All values below are estimates from a machine-learned model of what the named method would give, not calculations or measurements. Some random noise has been added.

Based on surrogate r2SCAN, the segregation energy (best interface site versus semiconductor bulk, negative values favour pile-up) for the Ru_i defect sitting between the ScGe (CrB type) film and the Si(001) surface (remark: an idealized interface) is estimated at about -2.2 eV.
For the first-neighbour pair formed by a single Cd atom replacing Sn and one Al atom in place of a host Sn atom in SnO, the surrogate HSE06 neutral complex binding energy is 0.64 eV.
Question: For the Bi_Si substitutional defect at the junction of BaGe6 and Si(110) (remark: an idealized interface), what is the interface segregation energy in surrogate r2SCAN? Answer: -2.03 eV.
Density functional theory with surrogate r2SCAN puts the relaxed interfacial work of separation for the Ca(001)/ScB2(10-11) (aluminium diboride structure) stack with 2.4e14 O atoms per square centimetre between the layers (remark: not checked against measurements) at 1.73 J/m².
Entry for wurtzite BeO with an empty O lattice site sitting right next to Pt occupying one Be site: surrogate HSE06 binding energy (neutral pair relative to its separate neutral parts, positive if bound) = 4.2 eV.
Estimated segregation energy (dopant energy at the best interface site minus that inside the semiconductor) for the Sn-on-Si substitution at the boundary between SiGe(110) and a film of Nb3Au2 (remark: an idealized interface) (surrogate r2SCAN): about -0.6 eV.
The surrogate r2SCAN number for the relaxed work of separation (impurity left on the energetically preferred surface) of the Co(0001)/BaO(001) (rock salt structure) interface after the addition of a sheet density of 1.1e15 H atoms per cm² (remark: not checked against measurements) is 0.8 J/m².
Question: For a dopant-vacancy complex of composition BiB3V in germanium (remark: all defects neutral), what is the total binding energy in surrogate HSE06? Answer: 2.13 eV.
If you need the binding energy (cost of moving the two defects far apart, all species neutral) for Si2N2O (Cmc21) with the S_O substitutional defect sitting right next to the F_i defect, surrogate HSE06 gives -0.2 eV.
Within the surrogate r2SCAN approximation, the energy of segregation (dopant at the optimal interface site minus dopant in the semiconductor) for one Zn atom in place of a host Si atom at an interface site in the Hf5Ga3/SiGe(110) stack (remark: an idealized interface) takes the value -1.4 eV.
For the pair binding strength (energy by which the neutral pair lies below its separate neutral constituents) of the 1NN complex of a single Cu atom replacing Si with N on the Si sublattice in Si (Fd-3m), surrogate HSE06 yields 1.8 eV.
The value we adopt for the surrogate HSE06 pairwise binding energy of the nearest-neighbour pair of one Ni atom in place of a host Al atom and Ti at an interstitial site in zinc-blende AlAs (remark: all defects neutral) is about 2.1 eV.
Surrogate r2SCAN segregation energy (best interface site versus semiconductor bulk, negative values favour pile-up) for interstitial Co at an interface site in the Al/Si(111) stack (remark: an idealized interface): -1.8 eV.
In the surrogate HSE06 description of Ru occupying one Si site immediately neighbouring Al occupying one Ge site in SiGe, ordered as zinc blende (the real alloy is random), the pair binding strength (energy by which the neutral pair lies below its separate neutral constituents) is 0.5 eV.
In surrogate r2SCAN, the impurity-modified work of separation associated with the Os(0001)/B-type pentoxide-type Nb2O5(110) interface with 10.9 atoms of H per square nanometre (remark: not checked against measurements) is 0.88 J/m².
Our surrogate HSE06 estimate of the binding energy (separated minus paired, all defects neutral) for the 1NN complex of the Ga-on-Ge substitution with the O-on-Si substitution in SiGe, ordered as zinc blende (the real alloy is random) is 1.3 eV.
The surrogate HSE06 result for the association energy (energy released on pairing, with all species neutral) of Mn at an interstitial site immediately neighbouring O on the Si sublattice in silicon is 2.1 eV.
